Surrogate-model predictions

formula & method & remark & work of interfacial separation [J/m^2] \\
\hline
P63/mmc NbSe2(0001) on I41/amd YSi2(001) & ML-predicted r2SCAN+rVV10 & - & 0.64 \\
hexagonal WSe$_{2}$(0001) covered by orthorhombic YCuS$_{2}$(100) & ML-predicted r2SCAN+rVV10 & - & 0.27 \\
hexagonal VB$_{2}$(10-12) covered by cubic NiAl(111) & ML-predicted r2SCAN+rVV10 & - & 3.97 \\
tetragonal AgAlTe$_{2}$(101) covered by hexagonal YSi$_{2}$(10-11) & ML-predicted r2SCAN+rVV10 & this method failed a lab check: work of separation & 0.7 \\
trigonal CaO$_{2}$H$_{2}$(0001) covered by cubic NiMnSb(111) & ML-predicted r2SCAN+rVV10 & this method failed a lab check: work of separation & 1.03 \\
cubic LiTl(111) covered by orthorhombic Cu$_{3}$Al(001) & ML-predicted r2SCAN+rVV10 & - & 1.92 \\
I4/mcm Zr2Si(001) on Pm-3n V3Ge(100) & ML-predicted r2SCAN+rVV10 & - & 4.23 \\
trigonal BaZnO$_{2}$(10-12) covered by tetragonal SrNb$_{4}$O$_{6}$(001) & ML-predicted r2SCAN+rVV10 & this method failed a lab check: work of separation & 1.5 \\